# Neural-network predictions

K₃TaTeSe₃ (space group P3, No. 143) by ML-HSE06 => electronic permittivity 3.94
KPt₂Ge₂ (space group I4/mmm, No. 139) by ML-r2SCAN => energy of formation -0.43 eV per atom